Surrogate-model predictions

hexagonal NbN(10-12) on C15 NdMg2(100)
functional: ML-predicted r2SCAN+rVV10
W_sep: 3.5 J/m²

hexagonal LiPd(10-10) on tetragonal YB4(100)
functional: ML-predicted r2SCAN+rVV10
W_sep: 3.2 J/m²

Fm-3m Cu(111) on Cmc21 Rb2Se3(110)
functional: ML-predicted r2SCAN+rVV10
remark: this method failed a lab check: work of separation
W_sep: 1 J/m²

tetragonal PdHg(111) on orthorhombic ZrPtGe(100)
functional: ML-predicted r2SCAN+rVV10
W_sep: 3.6 J/m²